Output of a DFT surrogate for possibly hypothetical materials:

formula  functional  remark  electron barrier [eV]
Ti5Si4(100) (P41212)/barium stannate (100) (Pm-3m), lattice match 2  ML-r²SCAN+rVV10 with HSE06 band edges  this method failed a lab check  -0.7
tantalum diarsenide (100) (C2/m)/MgB9N(0001) (R-3m)  ML-r²SCAN+rVV10 with HSE06 band edges  this method failed a lab check  1.0
gold(111) (Fm-3m)/indium sulfide (001) (I41/amd)  ML-r²SCAN+rVV10 with HSE06 band edges  this method failed a lab check  0.2
TiTc(100) (Pm-3m)/rubidium oxide (111) (Fm-3m)  ML-r²SCAN+rVV10 with HSE06 band edges  this method failed a lab check  1.5
Pm-3m HoMg(110) on Cc Cu2GeS3(010)  ML-r²SCAN+rVV10 with HSE06 band edges  this method failed a lab check; 4f levels left out  0.2
PdHg(110) (P4/mmm)/cadmium fluoride (111) (Fm-3m)  ML-r²SCAN+rVV10 with HSE06 band edges  this method failed a lab check  0.5
Ru5Si3(010) (Pbam)/magnesium pyrovanadate (010) (P-1)  ML-r²SCAN+rVV10 with HSE06 band edges  this method failed a lab check  0.5
Y5Ge3(0001) (P63/mcm)/zirconia(100) (Pca21)  ML-r²SCAN+rVV10 with HSE06 band edges  this method failed a lab check  0.9
Hf3AlN(001) (Cmcm)/PtGeSe(010) (Pca21)  ML-r²SCAN+rVV10 with HSE06 band edges  this method failed a lab check  0.2
YAg(111) (Pm-3m)/zinc aluminate (100) (Fd-3m), lattice match 4  ML-r²SCAN+rVV10 with HSE06 band edges  this method failed a lab check  1.9
Fm-3m InTe(110) on P-4m2 HgCdTe2(001) [zincblende (100)]  ML-r²SCAN+rVV10 with HSE06 band edges  this method failed a lab check  -0.1
Im-3m Cr(110) on Fm-3m RaF2(111)  ML-r²SCAN+rVV10 with HSE06 band edges  this method failed a lab check  1.9
P21/m Nb2Se3(10-1) on R-3m CdCl2(0001)  ML-r²SCAN+rVV10 with HSE06 band edges  this method failed a lab check  0.8
Pnma TiSi(210) on R-3m KLaS2(10-14)  ML-r²SCAN+rVV10 with HSE06 band edges  this method failed a lab check  1.0
palladium(111) (Fm-3m)/AlInAs2(100) (P-4m2) [zincblende (110)], lattice match 4  ML-r²SCAN+rVV10 with HSE06 band edges  this method failed a lab check  0.5
ditantalum silicide (101) (I4/mcm)/gadolinium tantalate (001) (P2/c)  ML-r²SCAN+rVV10 with HSE06 band edges  this method failed a lab check; 4f levels left out  1.2